Machine-learning estimates, not calculations

{"compound": "InGaZnO4", "space_group": "P2/m", "system": "nearest-neighbor pair of Sc at a Ga site and Mg replacing an In atom, an ordered alloy", "method": "ML-predicted HSE06", "binding energy (Fermi level at the conduction band's bottom) [eV]": 0.04}
{"compound": "wurtzite ZnO", "system": "Te on O's site next to interstitial Zn", "method": "ML-HSE06", "binding energy in the neutral charge state [eV]": 0.39}
{"compound": "rutile SnO2", "space_group": "P42/mnm", "system": "single P atom replacing Sn directly beside the Cu_i defect", "method": "estimated HSE06", "association energy for P_Sn(+1) + Cu_i(+1) → P_Sn–Cu_i(+2) [eV]": 0.29}
{"compound": "In2O3", "space_group": "Ia-3", "system": "diffusing C interstitials in charge state +4, bixbyite", "method": "estimated HSE06", "migration enthalpy [eV]": 1.82}